{"formula": "CaNb2O4", "sg": "Pbcm, #57", "case": "at T = 300 K", "xc": "ML-r2SCAN", "median lifetime (heat carriers) [ps]": 12.2}
{"formula": "Lu4Zr3O12", "sg": "P-1, #2", "case": "at T = 300 K", "xc": "ML-r2SCAN", "median lifetime (heat carriers) [ps]": 16.1}
{"formula": "CrPTeS3", "sg": "C2/m, #12", "case": "at T = 300 K", "xc": "ML-r²SCAN+rVV10", "median lifetime (heat carriers) [ps]": 28.0}
{"formula": "Ac4Se3S3", "sg": "Pmc21", "case": "at 300 K", "xc": "ML-r²SCAN+rVV10", "median lifetime (heat carriers) [ps]": 11.6}
{"formula": "Ti3Pt4Ge4", "sg": "I-42m, #121", "case": "at T = 300 K", "xc": "ML-r2SCAN", "median lifetime (heat carriers) [ps]": 52}
{"formula": "SrTiGe2O7", "sg": "Cmcm, #63", "case": "at T = 300 K", "xc": "ML-r2SCAN", "median lifetime (heat carriers) [ps]": 2.38}
{"formula": "NaSi2Ag3O6", "sg": "Ibam, #72", "case": "at T = 300 K", "xc": "ML-r2SCAN", "median lifetime (heat carriers) [ps]": 2.75}
{"formula": "AgScGeS3", "sg": "Pnma, #62", "case": "at T = 300 K", "xc": "ML-r²SCAN+rVV10", "median lifetime (heat carriers) [ps]": 2.60}